# Properties predicted by machine learning for known or invented materials (not calculations)

Calculations on a-SiO$_2$/(Mg,Sc)O$_x$/a-HfO$_2$ (Mg:Sc = 50:50 in the interlayer) with ML-DFT-r2SCAN (remark: a learned potential made the glass; this method failed a lab check; the HfO2 is largely crystalline) yield a threshold-voltage change (ΔV$_{TH}$) of -0.256 V.
Calculations on a-SiO$_2$/(Pr,Ta)O$_x$/a-HfO$_2$ (Pr:Ta = 75:25 in the interlayer) with ML-DFT-r2SCAN (remark: a learned potential made the glass; this method failed a lab check; the HfO2 is largely crystalline) yield a threshold-voltage change (ΔV$_{TH}$) of -0.454 V.